1. Tm<sub>2</sub>Hf<sub>2</sub>O<sub>7</sub> (thulium hafnate) (space group Fd-3m): ML-r2SCAN (remark: without LO-TO splitting) highest Γ-point phonon frequency 805 cm⁻¹